Calculated results with some random noise added

Q: What does approximate HSE06 give for substitutional fluorine on the oxygen sublattice paired with sulfur replacing an oxygen atom in wurtzite ZnO?
A: The energy released by the reaction F_O(+1) + S_O(0) → F_O–S_O(+1) is 0.62 eV.

Task: estimate the approximate HSE06 result for Cl substituting for S paired with a V_S vacancy in 2H-MoS2 [P63/mmc] (remark: Cl_S–v_S(+1) has its parts in two layers).
Answer: binding energy evaluated at the valence band's top -0.19 eV

Task: estimate the approximate HSE06 result for the V_Hf defect with a single Ti atom replacing Hf as its nearest neighbour in HfSiO4 [I41/amd] (remark: the host may rearrange around Ti_Hf–v_Hf(+2); the host may rearrange around v_Hf(+2)).
Answer: binding energy at E_F = the valence band's top 0.27 eV

Task: estimate the approximate HSE06 result for zinc on the aluminum site next to the aluminum vacancy in wurtzite AlN [P63mc] (remark: Zn_Al–v_Al can rearrange into a lower defect; v_Al can rearrange into a lower defect).
Answer: fixed-charge binding energy (q = 0) 0.34 eV

Task: estimate the approximate HSE06 result for Ge occupying one Zr site and a single Ti atom replacing Zr side by side in monoclinic ZrO2.
Answer: binding energy for Ge_Zr(-2) + Ti_Zr(-1) → Ge_Zr–Ti_Zr(-3) -0.54 eV

Task: estimate the approximate HSE06 result for a nearest-neighbor pair of N at an O site and substitutional F on the O sublattice in bixbyite Y2O3.
Answer: stabilization energy of the pair in F_O(-1) + N_O(-1) → F_O–N_O(-2) -0.01 eV

Q: What does approximate HSE06 give for a complex of germanium in place of one silicon atom and interstitial carbon in 4H-SiC?
A: The complex binding energy for total charge -2 is -0.05 eV.

Task: estimate the approximate HSE06 result for the B_Ga-Te_As pair in zinc-blende GaAs [F-43m].
Answer: binding energy at E_F = the conduction band's bottom -0.04 eV

Q: What does approximate HSE06 give for La on the Hf sublattice paired with the H_i defect at nearest-neighbour distance in polar orthorhombic HfO2?
A: The binding energy for all-neutral constituents is 4.7 eV.

Task: estimate the approximate HSE06 result for La on Ca's site next to Na on Ca's site in fluorite CaF2 (remark: the host may rearrange around La_Ca–Na_Ca(-2); the host may rearrange around La_Ca(-1)).
Answer: binding energy of the -2 complex -0.57 eV

Task: estimate the approximate HSE06 result for a Fe interstitial beside a Ga_Si substitution in diamond cubic Si [Fd-3m].
Answer: binding energy (positive if they attract) (Ga_Si(-1) + Fe_i(+1) → Ga_Si–Fe_i(0)) 0.54 eV

Task: estimate the approximate HSE06 result for the Hf_In-O_i complex in bixbyite In2O3.
Answer: binding energy, neutral complex from neutral partners 0.4 eV

Q: What does approximate HSE06 give for the C_O-Y_Hf pair in Hf0.5Zr0.5O2 in hafnia's polar orthorhombic form, with Hf and Zr in alternate (001) planes?
A: The binding energy, neutral complex from neutral partners is 2.49 eV.

Task: estimate the approximate HSE06 result for F on the O sublattice paired with Ta on the Sn sublattice at nearest-neighbour distance in cassiterite (SnO2).
Answer: binding energy (positive if they attract) (between neutral defects) -0.5 eV

Q: What does approximate HSE06 give for a complex of substitutional Li on the Ga sublattice and S in place of one N atom in hexagonal GaN?
A: The binding energy (positive if they attract) (Li_Ga(-1) + S_N(+1) → Li_Ga–S_N(0)) is 1.54 eV.

Q: What does approximate HSE06 give for a nearest-neighbor pair of a missing Al atom and a Ca_La substitution in rhombohedral LaAlO3?
A: The pair binding energy for a Fermi level at the conduction band's bottom is -0.62 eV.